Estimates from a network trained on simulations (not simulated directly):

When the (310) facet of Zn3SnTe4 (Pm-3m) is calculated with ML-r2SCAN+rVV10, the E_surf is 0.32 J m-2.
We ran ML-PBEsol on the (001) facet of Ti4Ta7MoFe3Al (C2) and found that its E_surf is 2.69 J m-2.
When the (100) surface of La3Si2 (P4/mbm) is calculated with ML-r2SCAN+rVV10, the E_surf is 1.13 J m-2.
We ran ML-r²SCAN on the (100) facet of Be8Sn7GeAs16 (I-4) and found that its E_surf is 0.89 J m-2.
We ran ML-r²SCAN on the (010) facet of PtTi2O6 (Cmmm) and found that its E_surf is 0.97 J m-2.
When the (02-21) facet of Ca3HfBiCl13 (R3) is calculated with ML-r2SCAN+rVV10, the E_surf is 0.30 J m-2.
We ran ML-r²SCAN on the (241) surface of Mo15PtB16 (Cmm2) and found that its E_surf is 2.50 J m-2.
We ran ML-r²SCAN on the (011) surface of BaZn2O3 (Immm) and found that its E_surf is 0.96 J m-2.